Approximate values from a learned model for possibly hypothetical materials.

According to ML-r2SCAN, rhombohedral Ag2Zn(SiO3)2 (R-3, rhombohedral) has a static relative permittivity of 9.5. At the ML-r²SCAN+U and HSE06 level, orthorhombic SrCaGaF7 (Pnma, orthorhombic) shows a static relative permittivity of 8.2. At the ML-r2SCAN level, orthorhombic LiMgVO4 (Cmcm, orthorhombic) shows a static relative permittivity of 9.2. According to ML-r²SCAN+rVV10 and HSE06, triclinic C9H12ClN (P-1, triclinic) has a static relative permittivity of 3.86. At the ML-r²SCAN+rVV10, with HSE06's ε∞ level, Ag2AuIn3O6 (P21/c) shows a static relative permittivity of 9.1. At the ML-PBEsol level, orthorhombic Zn2MoO5 (Pna2_1, orthorhombic) shows a static relative permittivity of 13.6. At the ML-HSE06 level, Zn3WO6 (R3) shows a static relative permittivity of 27.9. At the ML-r²SCAN+U and HSE06 level, monoclinic CoSbF5 (C2/c, monoclinic) shows a static relative permittivity of 10.8. At the ML-r2SCAN level, hexagonal Lu3Al3C2O5 (P6_3/mmc, hexagonal) shows a static relative permittivity of 19.0. At the ML-r²SCAN+U, with HSE06's ε∞ level, Mn4V2Fe6NiO22 (Imma) shows a static relative permittivity of 17.3. At the ML-r2SCAN level, rhombohedral Bi2(SO4)3 (R-3, rhombohedral) shows a static relative permittivity of 14.1. According to ML-r2SCAN, orthorhombic BaZn2S3 (Immm, orthorhombic) has a static relative permittivity of 20.2. At the ML-r2SCAN level, FrLiMoO3·2H2O (Cm) shows a static relative permittivity of 6.7. According to ML-r²SCAN and r²SCAN+rVV10, BaHo2ZnHgTe4S2 (P-1) has a static relative permittivity of 16.1. At the ML-r2SCAN level, monoclinic Rb3YAc2O6 (C2/m, monoclinic) shows a static relative permittivity of 17.8. According to ML-r2SCAN, Ac2Al2AsP3 (Amm2) has a static relative permittivity of 20.1. At the ML-r²SCANh level, trigonal CsKSeS (P3m1, trigonal) shows a static relative permittivity of 5.78. According to ML-r²SCAN and r²SCAN+rVV10, CaHgZn2Se4 (I-42m) has a static relative permittivity of 11.3. According to ML-r²SCAN+rVV10, rhombohedral ScNb3O6 (R-3, rhombohedral) has a static relative permittivity of 14.9. According to ML-r2SCAN, monoclinic Hf6In2Ag8S19 (C2/c, monoclinic) has a static relative permittivity of 19.3. According to ML-r²SCAN and r²SCAN+rVV10, trigonal SrCa2Te3 (P-3m1, trigonal) has a static relative permittivity of 10.8. According to ML-r²SCAN+U and HSE06, monoclinic Cs2MoF7 (C2/c, monoclinic) has a static relative permittivity of 6.8. At the ML-r²SCAN+U, with HSE06's ε∞ level, trigonal YTiTaO6 (P312, trigonal) shows a static relative permittivity of 35.6. According to ML-r²SCAN and HSE06, monoclinic Ag4V2O7 (C2/c, monoclinic) has a static relative permittivity of 10.4.